Machine-learning estimates, not calculations

cubic Ca (100)/cubic Laves phase ZrW2 (111) by ML-r²SCAN+rVV10 → separation work 2.4 J/m²
P63mc Ru7B3(0001) on Im-3m K(100) by ML-r²SCAN+rVV10 → separation work 1.6 J/m²
P63mc CdSe(11-20) on R-3m MgAl2Se4(0001) by ML-r²SCAN+rVV10 → separation work 0.2 J/m²
Pm-3m LaZn(100) on P6/mmm ScB2(0001) by ML-r²SCAN+rVV10 → separation work 4.5 J/m²
orthorhombic Cu2SnTe3 (010)/cubic FeNi3 (110) by ML-r²SCAN+rVV10 → separation work 2.3 J/m²
hexagonal SrPd5 (10-10)/orthorhombic CoAsS (010) by ML-r²SCAN+rVV10 (remark: this method failed a lab check: work of separation) → separation work 1.9 J/m²
hexagonal HfB2 (10-11)/cubic RhSi (110) by ML-r²SCAN+rVV10 → separation work 2.9 J/m²
monoclinic TiO (20-1)/tetragonal CoGa3 (001) by ML-r²SCAN+rVV10 → separation work 2.3 J/m²
tetragonal Hf2Ge (112)/cubic CuCl (110) by ML-r²SCAN+rVV10 (remark: this method failed a lab check: work of separation) → separation work 2.4 J/m²
Ag(001) on TiO2(001) (anatase structure) by ML-r²SCAN+rVV10 (remark: this method failed a lab check: a work of adhesion's change between two substrates) → ideal work of separation (W_sep) 0.8 J/m²
trigonal CaZn2P2 (10-11)/cubic InSb (110) by ML-r²SCAN+rVV10 → separation work 0.4 J/m²
cubic CoAl (100)/L10 MnPt (110) by ML-r²SCAN+rVV10 → separation work 4.8 J/m²
hexagonal TaSi2 (0001)/rhombohedral Bi2Te2S (0001) by ML-r²SCAN+rVV10 (remark: this method failed a lab check: work of separation) → separation work 0.8 J/m²
interface between Co (0001) and NbC (001) by ML-r²SCAN+rVV10 (remark: this method has passed no lab check, and failed one on pairs that react) → ideal work of separation (W_sep) 3.1 J/m²
cubic SrSe (100)/antifluorite K2S (111) by ML-r²SCAN+rVV10 → separation work 0.3 J/m²
Pnma PdGe(011) on Cc Ga2S3(010) by ML-r²SCAN+rVV10 (remark: this method failed a lab check: work of separation) → separation work 0.7 J/m²
Cu(111) on Si-ended Mo5Si3(110) (W5Si3 structure) by ML-r²SCAN+rVV10 (remark: this method has passed no lab check, and failed one on pairs that react) → ideal work of separation (W_sep) 3.1 J/m²
orthorhombic In4Te3 (010)/monoclinic ZrS3 (001) by ML-r²SCAN+rVV10 → separation work 0.2 J/m²
β′-TaRu (101)/tetragonal AgLaOS (001) by ML-r²SCAN+rVV10 (remark: this method failed a lab check: work of separation) → separation work 2.3 J/m²
Sn(100) on TiAl-ended Ti3AlC(001) (antiperovskite structure) by ML-r²SCAN+rVV10 (remark: this method has passed no lab check, and failed one on pairs that react) → ideal work of separation (W_sep) 2.1 J/m²
P63/mmc Hf(10-10) on Pmn21 Cu3PSe4(110) by ML-r²SCAN+rVV10 (remark: this method failed a lab check: work of separation) → separation work 3.4 J/m²
Pd(001) on N-ended Ti3AlN(111) (antiperovskite structure) by ML-r²SCAN+rVV10 (remark: this method has passed no lab check, and failed one on pairs that react) → ideal work of separation (W_sep) 4 J/m²
orthorhombic NiGe (101)/cubic LaZn (110) by ML-r²SCAN+rVV10 → separation work 2.6 J/m²
hexagonal Zr (0001)/cubic KHgF3 (100) by ML-r²SCAN+rVV10 (remark: this method failed a lab check: work of separation) → separation work 5.5 J/m²